{"compound": "P63mc InN(10-10) on Pm-3m PbTiO3(100)", "method": "ML-r2SCAN+rVV10 with HSE06 band edges", "valence band offset ΔEv (positive if lower in the substrate) [eV]": 0.5}
{"compound": "AgZr2Sb3(010) surface", "space_group": "Cc, #9", "method": "an ML model of the study of adsorption in HSE06 (starting from r2SCAN+rVV10's structures)", "HCOO adsorption energy (HSE06) [eV]": -2.5}
{"compound": "MnF3·3H2O", "space_group": "P21/c, #14", "method": "ML-HSE06", "ε∞": 2.2}
{"compound": "HfB2(10-11) contact to LaN(100)", "method": "ML-r2SCAN+rVV10 with HSE06 band edges", "remark": "this method failed a lab check", "electron barrier height [eV]": -0.4}
{"compound": "Na3AgTe2(110) surface", "space_group": "Ibam, #72", "method": "ML-RPBE", "*CO adsorption energy ΔE from RPBE [eV]": -0.1}
{"compound": "NiPdZnSn", "space_group": "F-43m, #216", "method": "ML-r2SCAN", "free-carrier plasma frequency [eV]": 7.3}
{"compound": "I-42d CuAlTe2(110) on Imma NiFe2O4(100) [spinel (110)]", "method": "ML-r2SCAN+rVV10 with HSE06 band edges", "valence band offset ΔEv (positive if lower in the substrate) [eV]": 1.2}
{"compound": "Nd2O2Te(100) surface", "space_group": "C2/c, #15", "method": "ML-r2SCAN", "remark": "4f levels left out", "ionization potential (IP) [eV]": 5.5}
{"compound": "HfP2(001) surface", "space_group": "P42/nmc, #137", "method": "ML-r2SCAN", "E_surf [J m⁻²]": 1.0}
{"compound": "Li6MgTe4", "space_group": "Cmcm, #63", "method": "ML-r2SCAN", "formation enthalpy [eV per atom]": -1.1}
{"compound": "amorphous SiO2/HfO2 with an oxide layer of 50% Mg and 50% Ho, at 10.9×10¹⁴ cations/cm²", "method": "ML-r2SCAN", "remark": "a learned potential made the glass; this method failed a lab check; the HfO2 is largely crystalline", "gate threshold voltage shift [V]": -0.34}
{"compound": "BiGa15Te8Se32", "space_group": "I-4, #82", "method": "ML-r2SCAN+rVV10", "average LTC at room temperature excluding isotope scattering, from r2SCAN Boltzmann transport calculations [W/(m·K)]": 1.6}
{"compound": "Mg14AgIn", "space_group": "P4/nmm, #129", "method": "ML-r2SCAN", "electrical resistivity at 300 K [uOhm cm]": 8}
{"compound": "Si30Te6C5Se9S10", "space_group": "Amm2, #38", "method": "ML-r2SCAN", "formation enthalpy [eV per atom]": -0.3}
{"compound": "Pt3In on ZnTe(110)", "method": "ML-r2SCAN with HSE06 band edges", "remark": "this method failed a lab check", "electron barrier height [eV]": 1.2}
{"compound": "amorphous Ge6As15Sb25Se54", "method": "ML-r2SCAN+D3", "remark": "a learned potential made the glass", "ΔEf [eV per atom]": -0.1}
{"compound": "orthorhombic Ba2In2O5(121) surface", "method": "ML-RPBE", "C adsorption energy (RPBE) [eV]": 3.5}
{"compound": "GaGe8P", "space_group": "R3m, #160", "system": "temperature: 300", "method": "ML-r2SCAN", "average LTC at room temperature excluding isotope scattering, from r2SCAN Boltzmann transport calculations [W/(m·K)]": 47}
{"compound": "Na(110) on BiOCl(001) (matlockite structure)", "method": "ML-r2SCAN+rVV10", "remark": "this method failed a lab check", "work of separation W_sep [J m⁻²]": 0.5}
{"compound": "Mg2GaNbN4", "space_group": "Pmn21", "method": "ML-r2SCAN", "modulus of rigidity (G) [GPa]": 68}
{"compound": "AuSbTeSe(01-11) surface", "space_group": "P3m1, #156", "method": "ML-r2SCAN", "ionization potential (IP) [eV]": 5.0}
{"compound": "Ag2CdSnS2Se2", "space_group": "C2", "system": "Fe on Cd's site", "method": "ML-r2SCAN+rVV10 with HSE06 band edges", "remark": "further charges may be stable", "(1+/0) charge transition level above the VBM [eV]": 0.4}
{"compound": "Au", "system": "dilute solid solution of iridium", "method": "ML-r2SCAN", "enthalpy of solution from the pure element [eV]": 1.3}
{"compound": "Dy6Sn6MoO24", "space_group": "Fd-3m", "method": "ML-r2SCAN", "formation enthalpy [eV per atom]": -2.8}
{"compound": "Sb(0001) on LaGaO3(010) (orthorhombic perovskite structure)", "method": "ML-r2SCAN+rVV10 with HSE06 band edges", "electron barrier height [eV]": 2.4}
{"compound": "interface of SrZrO3 with Sr0.5Pb0.5ZrO3 on SrHfO3(001)", "method": "an ML model of a dielectric-dependent hybrid+SOC", "remark": "this method failed a lab check", "conduction band offset ΔEc (positive if lower in the first layer) [eV]": -0.4}
{"compound": "In2AsP(110) with a Ni3B overlayer", "method": "ML-r2SCAN", "interfacial energy [J m⁻²]": 0.9}
{"compound": "Na(110) on sinoite-type Si2N2O(010)", "method": "ML-r2SCAN+rVV10", "remark": "this method failed a lab check", "work of separation W_sep [J m⁻²]": 1.5}
{"compound": "ZnSn2O5", "space_group": "Cmcm, #63", "system": "point defect H_i", "method": "ML-DD-RSH-CAM", "remark": "further charges may be stable", "(1+/0) charge transition level above the VBM [eV]": 4.3}
{"compound": "amorphous 61Bi2O3·30Ta2O5·9In2O3", "method": "ML-r2SCAN with HSE06's shift", "remark": "a learned potential made the glass; this method failed a lab check", "predicted Tauc gap [eV]": 3.7}
{"compound": "amorphous SiO2/HfO2 gate stack with 50% Ca–50% Pm oxide dipole layer", "method": "ML-r2SCAN", "remark": "a learned potential made the glass; this method failed a lab check; the HfO2 is largely crystalline", "gate threshold voltage shift [V]": -0.74}
{"compound": "ZnSiSb2", "space_group": "I-42d", "method": "ML-r2SCAN", "predicted energy gap [eV]": 0.8}